Approximate values: calculated results with some random noise added.

Q: What is the approximate PBE0 trap level Et − Ev (+2/+1) for Si on Al's site next to a vacancy of Al in rhombohedral LaAlO3 (R-3c) (remark: the host may rearrange around Si_Al–v_Al(+2); the host may rearrange around Si_Al–v_Al(+1))? A: 1.0 eV.
Within approximate HSE06 with spin–orbit coupling, the change in n-type Schottky barrier height for the C-on-Si substitution with 6 Ti and 1 Si neighbours in the film of the a-Ti0.50Si0.50-on-Si contact (site 10, sample 17) comes to -0.06 eV.
According to approximate r²SCAN, the trap level Et − Ev (+7/+5) for S at the O position neighboring Nb at the Hf position in monoclinic HfO2 (remark: Nb_Hf–S_O(+7) may not be converged; a level of Nb_Hf–S_O may be missing) equals -0.3 eV.
Based on approximate HSE06, the binding energy of the complex for neutral pair from neutral constituents (> 0 is attractive) for a vacancy on the O sublattice neighboring N at the O position in monoclinic indium gallium zinc oxide (InGaZnO4) (P2/m, No. 10, ordered alloy phase) is estimated at about 1.04 eV.
In the approximate r²SCAN description of interstitial Ar (Ar_i) diffusion in tetragonal tin oxide (SnO) (P4/nmm, No. 129, tetragonal, charge state 0) (remark: The lowest form's or the saddle's largest moves, in the smaller cell and then in HSE06, add up to over 0.8 Å, so HSE06's value is less sure), the Em (3D, upper bound) is about 1.66 eV.
The approximate HSE06 prediction for the binding energy of the complex for In_Hf′ + V_O′ ⇌ (In_Hf–V_O)′′ (> 0 is attractive) of a vacancy on the O sublattice neighboring In at the Hf position in monoclinic HfO2 (P21/c, No. 14) is 0.69 eV.
At the approximate r²SCAN level, the Em (3D) for interstitial N (N_i) diffusion in cubic calcium fluoride (CaF2) (Fm-3m, No. 225, fluorite-type, charge state +1, unpaired electrons: 2) is about 1.00 eV.
Result for a film of PdSi(111) [Pnma] on AgInO2(01-12) [R-3m] (remark: this method failed a lab check: a barrier's change between two metals on one substrate), approximate r²SCAN+rVV10 with HSE06 band edges level, Schottky barrier Φp: 1.7 eV.
